Surrogate-model predictions

| formula | method | remark | W_sep [J/m^2] |
|---|---|---|---|
| β-MoTe2(001)/orthorhombic In4Se3(010) | ML-r2SCAN+rVV10 | this method failed a lab check: work of separation | 0.17 |
| monoclinic NbAs2(10-1)/face-centered cubic Ag(111) | ML-r2SCAN+rVV10 | - | 1.51 |
| monoclinic Ni3Sn4(100)/tetragonal Hf3Si2(111) | ML-r2SCAN+rVV10 | - | 3.35 |
| C2/m TaTe2(20-1) on Pm-3n V3Si(111) | ML-r2SCAN+rVV10 | - | 2.42 |
| ε-Ni3N(0001)/orthorhombic CoB(001) | ML-r2SCAN+rVV10 | - | 4.62 |
| hexagonal La10Si8O3(10-10)/orthorhombic Cu3Sn(100) | ML-r2SCAN+rVV10 | - | 1.99 |
| body-centered cubic Nb(100)/tetragonal Ba2CaWO6(110) | ML-r2SCAN+rVV10 | this method failed a lab check: work of separation | 2.36 |
| orthorhombic Hf3AlN(001)/rhombohedral GeTe(11-20) | ML-r2SCAN+rVV10 | this method failed a lab check: work of separation | 2.14 |